Learned estimates of DFT results for possibly hypothetical materials

LaPdPt intermetallic (Imma, orthorhombic) / ML-r2SCAN / colour CIELAB (L*): 78.8
Sn2BiAsPdRhAu4 (I4/mmm, tetragonal) / ML-r2SCAN / colour CIELAB (L*): 83.6
VNb4Mn5 intermetallic (P4/mmm, tetragonal) / ML-r2SCAN / colour CIELAB (L*): 79.8
NbPd4Pt4 (I4/mmm) / ML-r2SCAN / colour CIELAB (L*): 84.5